Rough figures, taken from calculations and perturbed at random

approximate HSE06 run on monoclinic HfO2, Sc_Hf substitutional defect with the Sr-on-Hf substitution as its nearest neighbour finished: energy gain upon Sc_Hf(-1) + Sr_Hf(-2) → Sc_Hf–Sr_Hf(-3) = -0.13 eV
approximate HSE06 run on α-Al2O3, F on O's site next to Hf on Al's site finished: binding energy of the -1 complex = 2.19 eV